ML-HSE06 predicts that Mg₆Sb₂O₁₁ (P4₂/ncm, tetragonal) has an estimated energy gap of 4.70 eV.
ML-HSE06 gives SbNiO₄ (I4₁md, tetragonal) an estimated energy gap of 1.22 eV.
ML-HSE06 gives CoNi₂₃Zn₁₂Sb₁₂ (cobalt nickel zinc antimonide) (R-3m, rhombohedral) an estimated energy gap of 0.00 eV.
ML-HSE06 predicts that Tl₂LiFeGa₂Te₆ (P-4m2, tetragonal) has an estimated energy gap of 0.97 eV.
ML-HSE06 gives Cd3BeS4 (I-42m) an estimated energy gap of 2.73 eV.
ML-HSE06 gives Cs₂Sn₂ThS₄ (cesium tin thorium sulfide) (Pnnm, orthorhombic) an estimated energy gap of 0.78 eV.
an ML model of an optimally tuned hybrid with spin-orbit coupling gives CuAlSnS4 (Imma) an estimated energy gap of 1.69 eV.
ML-HSE06 gives NaGd2Bi3 (C2/m) an estimated energy gap of 0.00 eV.
ML-HSE06 predicts that NdDyYAgO₆ (P2₁, monoclinic) (remark: 4f levels left out) has an estimated energy gap of 2.45 eV.
ML-HSE06 gives Fr₃Mg₂F₇ (francium magnesium fluoride) (I4/mmm, tetragonal) an estimated energy gap of 7.80 eV.
ML-HSE06 predicts that (Sc₂H₆)(AsF₃)F₂ (Pnn2, orthorhombic) has an estimated energy gap of 4.60 eV.
ML-HSE06 predicts that LaMgAlS₄ (lanthanum magnesium aluminum sulfide) (Imma, orthorhombic) has an estimated energy gap of 1.57 eV.
ML-HSE06 gives BaSc₇V₇O₂₈(SO₄) (Cm, monoclinic) an estimated energy gap of 4.56 eV.
ML-HSE06 gives BaMg(TiO3)2 (R-3) an estimated energy gap of 5.11 eV.
ML-HSE06 predicts that fluorite-type cobalt fluoride has an estimated energy gap of 5.59 eV.
ML-HSE06 predicts that Ni₃ZnF₈ (nickel zinc fluoride) (P-1, triclinic) has an estimated energy gap of 5.88 eV.
ML-DD-r²SCANH with spin-orbit coupling predicts that Tl₄Sr₈Nb₁₁MoO₃₉N (P1, triclinic) has an estimated energy gap of 2.88 eV.
ML-HSE06 gives K6PbCdSc4S12 (P2/m) an estimated energy gap of 1.14 eV.
ML-HSE06 predicts that Si4NiIrPt4 (P63/mmc) has an estimated energy gap of 0.00 eV.
ML-HSE06 gives AuAlN₂ (gold aluminum nitride) (P3m1, trigonal) an estimated energy gap of 1.21 eV.
ML-HSE06 gives BaYAgTeCo₂ (Cmcm, orthorhombic) an estimated energy gap of 0.00 eV.
ML-HSE06 gives BaGe(PO₄)₂ (P-3, trigonal) an estimated energy gap of 6.71 eV.
ML-HSE06 gives RaSrZr₂O₆ (radium strontium zirconium oxide) (P4/mmm, tetragonal) an estimated energy gap of 4.84 eV.
ML-HSE06 predicts that scandium tellurate (Sc₂TeO₆) (P4₂/mnm, tetragonal) has an estimated energy gap of 4.49 eV.